{"compound": "amorphous W56Zr24Al13P7 oxide", "method": "ML-r2SCAN+rVV10", "remark": "a learned potential made the glass", "density [g/cm³]": 5.01}